A fitted model's guesses for real and hypothetical materials.

P42/nmc HfO2(100) on F-43m ZnSe(110) / ML-r²SCAN+rVV10 with HSE06 band edges / valence band lineup (HfO2 measured from ZnSe) -2.63 eV